CaCdSiSe4 [Ama2], (120) surface by ML-r2SCAN+rVV10 => ionization energy 5.96 eV